Surrogate-model predictions

estimated HSE06 hybrid DFT run on InGaZnO4 (indium gallium zinc oxide) (#10), Y–Ga defect pair (YGa–GaZn), an ordered alloy finished: binding energy of the complex for neutral defects (energy released on pairing) = 0.07 eV
surrogate r2SCAN meta-GGA run on SiC (F-43m), Sn migration by the vacancy mechanism, 3C, on C's site, paired with a vacancy of C, charge +2 finished: migration barrier = 7.36 eV
estimated HSE06 hybrid DFT run on C (carbon) (#227), Zr_i diffusion, diamond-cubic, q = +2 finished: migration barrier = 2.65 eV
estimated HSE06 hybrid DFT run on hexagonal lanthanum sesquioxide, Li–F defect pair (Li_i–F_i) finished: binding energy of the complex for (F_i-Li_i)^{2-} from F_i^{-} + Li_i^{-} (energy released on pairing) = 0.19 eV
surrogate HSE06 hybrid DFT run on Sc2O3 (scandium sesquioxide) (#206), interstitial vanadium diffusion, bixbyite, q = +5 finished: migration barrier = 1.96 eV
estimated HSE06 hybrid DFT run on ordered Hf0.5Zr0.5O2 (#7), Be–B defect pair (Be_i–B_Hf), an ordered alloy (remark: shallow levels aren't counted) finished: E(2+/3+) - E_VBM = 0.59 eV
ML-HSE06 hybrid DFT run on Si (elemental silicon), K–C defect pair (K_i–C_i) (remark: shallow levels aren't counted) finished: E(0/+) - E_VBM = 0.65 eV
ML-predicted r2SCAN meta-GGA run on Ga2O3 (C2/m), Pd migration by the interstitial mechanism, β-phase, charge +2 finished: migration barrier = 0.87 eV
ML-HSE06 hybrid DFT run on 2H-MoS2 (P63/mmc), Lu on Mo's site next to Nb on Mo's site finished: binding energy of the complex for (Lu_Mo-Nb_Mo)^{2-} from Lu_Mo^{-} + Nb_Mo^{-} (energy released on pairing) = -0.54 eV
estimated HSE06 hybrid DFT run on CdTe (cadmium(II) telluride), P_i diffusion, q = +1 finished: migration barrier = 0.58 eV
ML-estimated r2SCAN meta-GGA run on Au (gold), Au-vacancy-assisted migration of Au-site Mo finished: migration barrier = 1.06 eV
ML-estimated HSE06 hybrid DFT run on GaN (gallium mononitride), Sr–Mn defect pair (SrGa–MnGa) finished: binding energy of the complex for neutral defects (energy released on pairing) = 1.14 eV
estimated HSE06 hybrid DFT run on h-boron nitride (#194), O–Al defect pair (ON–AlB) finished: binding energy of the complex for (Al_B-O_N)^{+} from Al_B^{0} + O_N^{+} (energy released on pairing) = 1.15 eV
ML-estimated HSE06 hybrid DFT run on AlN (aluminium nitride), Si–As defect pair (SiAl–AsAl) finished: binding energy of the complex for neutral defects (energy released on pairing) = 1.31 eV
ML-predicted HSE06 hybrid DFT run on monoclinic ZrO2 (P21/c), P on Zr's site next to interstitial F finished: binding energy of the complex for (P_Zr-F_i)^{4-} from P_Zr^{3-} + F_i^{-} (energy released on pairing) = -0.05 eV
ML-predicted HSE06 hybrid DFT run on ZrSiO4 (I41/amd), C on O's site next to La on Si's site finished: binding energy of the complex for (C_O-La_Si)^{+} from C_O^{2+} + La_Si^{-} (energy released on pairing) = 2.78 eV
surrogate HSE06 hybrid DFT run on zinc-blende InP (F-43m), Be on In's site next to Ga on P's site (remark: shallow levels aren't counted) finished: E(2-/-) - E_VBM = 1.29 eV
ML-estimated HSE06 hybrid DFT run on GaAs (gallium monoarsenide), Al_i diffusion, q = 0 finished: migration barrier = 1.23 eV
estimated HSE06 hybrid DFT run on ferroelectric orthorhombic hafnium(IV) oxide, Lu–B defect pair (LuHf–BHf) (remark: shallow levels aren't counted) finished: E(4-/3-) - E_VBM = 5.65 eV
ML-predicted HSE06 hybrid DFT run on Ge (germanium), vanadium at an interstitial site paired with substitutional Cd (remark: shallow levels aren't counted) finished: E(0/+) - E_VBM = 0.06 eV
ML-HSE06 hybrid DFT run on cubic Y2O3 (Ia-3), Ti on Y's site next to Zr on Y's site finished: binding energy of the complex for (Ti_Y-Zr_Y)^{0} from Ti_Y^{-} + Zr_Y^{+} (energy released on pairing) = 0.45 eV
estimated HSE06 hybrid DFT run on ZnTe (F-43m), Ca on Zn's site next to Te on Zn's site finished: binding energy of the complex for (Ca_Zn-Te_Zn)^{0} from Ca_Zn^{0} + Te_Zn^{0} (energy released on pairing) = 0.17 eV
ML-estimated HSE06 hybrid DFT run on zincblende Si0.5Ge0.5 (#216), H–Ge defect pair (H_i–Ge_Si), an ordered alloy (remark: shallow levels aren't counted) finished: E(-/+) - E_VBM = 0.49 eV
surrogate HSE06 hybrid DFT run on HfSiO4 (hafnium(IV) silicate) (#141), Sr–Al defect pair (SrHf–AlSi) (remark: shallow levels aren't counted) finished: E(3-/2-) - E_VBM = 1.79 eV
ML-HSE06 hybrid DFT run on MgO (magnesium monoxide), P–Ge defect pair (PMg–GeMg) (remark: shallow levels aren't counted) finished: E(0/+) - E_VBM = 4.96 eV
ML-predicted HSE06 hybrid DFT run on Si2N2O (Cmc21), F on N's site next to Na on Si's site finished: binding energy of the complex for (F_N-Na_Si)^{3-} from F_N^{0} + Na_Si^{3-} (energy released on pairing) = 1.89 eV
estimated HSE06 hybrid DFT run on cubic diindium trioxide, K–F defect pair (K_i–F_O) finished: binding energy of the complex for (F_O-K_i)^{2+} from F_O^{+} + K_i^{+} (energy released on pairing) = -0.3 eV
surrogate HSE06 hybrid DFT run on 2H-tungsten(IV) sulfide, Co–vacancy defect pair (Co_i–V_W) finished: binding energy of the complex for neutral defects (energy released on pairing) = 2.28 eV
ML-predicted r2SCAN meta-GGA run on Al2O3 (aluminum(III) oxide) (#12), O-vacancy-assisted migration of O-site P, θ-phase, q = 0 finished: migration barrier = 3.56 eV
ML-predicted HSE06 hybrid DFT run on α-quartz SiO2 (P3221), C on O's site next to K on Si's site (remark: shallow levels aren't counted) finished: E(5-/3-) - E_VBM = 7.03 eV
ML-predicted HSE06 hybrid DFT run on β-trisilicon tetranitride (#176), Mn–Mn defect pair (Mn_i–Mn_i) finished: binding energy of the complex for (Mn_i-Mn_i)^{0} from Mn_i^{0} + Mn_i^{0} (energy released on pairing) = 1.03 eV
ML-r2SCAN meta-GGA run on ZnSe (F-43m), Hf migration by the interstitial mechanism, zinc-blende, charge +2 finished: migration barrier = 1.39 eV